A fitted model's guesses for materials that may not exist (not simulated directly):

At the ML-r2SCAN+rVV10 with HSE06 band edges level, TiO2(112) [I4_1/amd]/CdCN2(11-20) shows a valence band lineup (film measured from the substrate) of -1.80 eV.
At the ML-r2SCAN+rVV10 with HSE06 band edges level, TiS3(001)/InGaN2(110) [wurtzite (10-10)] shows a valence band lineup (film measured from the substrate) of -0.09 eV.
At the ML-r2SCAN+rVV10 with HSE06 band edges level, SrCl2(111)/AlNbO4(001) shows a valence band lineup (film measured from the substrate) of 0.43 eV.
According to ML-r2SCAN+rVV10 with HSE06 band edges, Ag3PO4(110)/YScO3(001) has a valence band lineup (film measured from the substrate) of -0.25 eV.
According to ML-r2SCAN+rVV10 with HSE06 band edges, Ag2BaS2(0001)/Cu2O(111) has a valence band lineup (film measured from the substrate) of -0.57 eV.
At the ML-r2SCAN+rVV10 with HSE06 band edges level, hexagonal CdS(0001)B/Na2O(111) shows a valence band lineup (film measured from the substrate) of -0.30 eV.
At the ML-r2SCAN+rVV10 with HSE06 band edges level, SrGeTeO6(11-22)/Nd2O3(0001) (remark: 4f levels left out) shows a valence band lineup (film measured from the substrate) of -1.56 eV.
At the ML-r2SCAN+rVV10 with HSE06 band edges level, P-42m AgIn5Se8(001) on I4/mcm Ba3TiS5(001) shows a valence band lineup (film measured from the substrate) of -0.75 eV.
According to ML-r2SCAN+rVV10 with HSE06 band edges, Fm-3m NaCl(100) on I41/a CaMoO4(001) has a valence band lineup (film measured from the substrate) of 0.34 eV.
According to ML-r2SCAN+rVV10 with HSE06 band edges, Fm-3m Ba2MgWO6(100) on P4mm BaTiO3(100), fit 2 has a valence band lineup (film measured from the substrate) of -0.51 eV.
According to ML-r2SCAN+rVV10 with HSE06 band edges, Cmc21 BaZnF4(010) on Fd-3m Ge(110) has a valence band lineup (film measured from the substrate) of -5.58 eV.
At the ML-r2SCAN+rVV10 with HSE06 band edges level, AlF3(01-12)/LiCl(100) shows a valence band lineup (film measured from the substrate) of -4.38 eV.
At the ML-r2SCAN+rVV10 with HSE06 band edges level, I4/mmm Sr3Ti2O7(001) on Fm-3m Be2C(111) shows a valence band lineup (film measured from the substrate) of -3.32 eV.
According to ML-r2SCAN+rVV10 with HSE06 band edges, Ba4Sb2O(001)/SiC2N4(100) has a valence band lineup (film measured from the substrate) of 3.10 eV.
At the ML-r2SCAN+rVV10 with HSE06 band edges level, tetragonal BaTiO3(100)/B2O3(01-11) shows a valence band lineup (film measured from the substrate) of 1.40 eV.
According to ML-r2SCAN+rVV10 with HSE06 band edges, Bi4Ge3O12(110)/Si2N2O(110) has a valence band lineup (film measured from the substrate) of -0.31 eV.
At the ML-r2SCAN+rVV10 with HSE06 band edges level, LaOCl(001)/trigonal La2O3(0001) shows a valence band lineup (film measured from the substrate) of -1.37 eV.
At the ML-r2SCAN+rVV10 with HSE06 band edges level, MgI2(0001)/SrS(100) shows a valence band lineup (film measured from the substrate) of -1.64 eV.
At the ML-r2SCAN+rVV10 with HSE06 band edges level, Fd-3m Ge(110) on Fd-3m Ge(100) shows a valence band lineup (film measured from the substrate) of -0.07 eV.
According to ML-r2SCAN+rVV10 with HSE06 band edges, tetragonal ZrO2(101)/ThO2(110), fit 4 has a valence band lineup (film measured from the substrate) of -0.24 eV.
At the ML-r2SCAN+rVV10 with HSE06 band edges level, Zn3Mo2O9(10-2)/Th2N2Te(101) shows a valence band lineup (film measured from the substrate) of -2.89 eV.
According to ML-r2SCAN+rVV10 with HSE06 band edges, BaZrN2(001)/BaSiO3(001) has a valence band lineup (film measured from the substrate) of 3.41 eV.
At the ML-r2SCAN+rVV10 with HSE06 band edges level, C2/m BaBiO3(10-1) on R-3c AlF3(11-20), fit 2 shows a valence band lineup (film measured from the substrate) of 5.55 eV.
At the ML-r2SCAN+rVV10 with HSE06 band edges level, Ag2SO4(111)/rhombohedral InSe(0001) shows a valence band lineup (film measured from the substrate) of -0.09 eV.
At the ML-r2SCAN+rVV10 with HSE06 band edges level, K2PdCl4(001)/LiAlGe(110) shows a valence band lineup (film measured from the substrate) of -2.59 eV.
According to ML-r2SCAN+rVV10 with HSE06 band edges, I4/mcm BaTe2(101) on R-3m Sb2Te3(0001) has a valence band lineup (film measured from the substrate) of 0.22 eV.
At the ML-r2SCAN+rVV10 with HSE06 band edges level, GdNbO4(110)/K2HgO2(001) (remark: 4f levels left out) shows a valence band lineup (film measured from the substrate) of -0.14 eV.
At the ML-r2SCAN+rVV10 with HSE06 band edges level, R3m BaTiO3(11-20) on Fm-3m Li2Te(110) shows a valence band lineup (film measured from the substrate) of -2.69 eV.
According to ML-r2SCAN+rVV10 with HSE06 band edges, CuBS2(101)/Ba2ZnN2(110) has a valence band lineup (film measured from the substrate) of -0.38 eV.
According to ML-r2SCAN+rVV10 with HSE06 band edges, WS2(0001)/4H SiC(11-20) has a valence band lineup (film measured from the substrate) of 0.80 eV.
At the ML-r2SCAN+rVV10 with HSE06 band edges level, SrCaSi(001)/AlInP2(001) [zincblende (100)] shows a valence band lineup (film measured from the substrate) of 0.91 eV.
At the ML-r2SCAN+rVV10 with HSE06 band edges level, SiO2(110) [I-42d]/CaPdF6(01-12) shows a valence band lineup (film measured from the substrate) of 0.57 eV.